tetragonal Ba2MgSi2O7 by ML-DFT-HSE06 → estimated band gap 6.21 eV
V6HfSe14 (#146) by ML-DFT-HSE06 → estimated band gap 0.04 eV
Cs3CeU2S6 (#12) by ML-DFT-HSE06 → estimated band gap 0.56 eV
Ba2Ag2NpS5 (#12) by ML-G0W0 with spin-orbit coupling → estimated band gap 1.84 eV
VSbP (#8) by ML-DFT-HSE06 → estimated band gap 0.00 eV
PmTaBr8 (P-1) by ML-DFT-HSE06 (remark: 4f levels left out) → estimated band gap 2.73 eV
K2Ba4(O2)5 (C2/m) by ML-DFT-HSE06 → estimated band gap 3.98 eV
SbOCl2F (#14) by ML-G0W0 with spin-orbit coupling → estimated band gap 5.24 eV
(NO)(SO3H) (#1) by ML-DFT-HSE06 → estimated band gap 4.44 eV
In3PS3 (#156) by ML-DFT-HSE06 → estimated band gap 1.71 eV
AgGaGe2S6 (#9) by ML-DD-r2SCANH with spin-orbit coupling → estimated band gap 3.41 eV
CdZnTeSe (#160) by ML-GW (G0W0@r2SCAN) → estimated band gap 1.78 eV
Cs2OsO3 (#194) by ML-DFT-HSE06 → estimated band gap 3.07 eV
AgIn11Ti6F36 (#143) by ML-DFT-HSE06 → estimated band gap 2.65 eV
Zr10Mn4ZnS28 (#186) by ML-DFT-HSE06 → estimated band gap 0.00 eV
Be2SeS (#65) by ML-HSEsol → estimated band gap 3.47 eV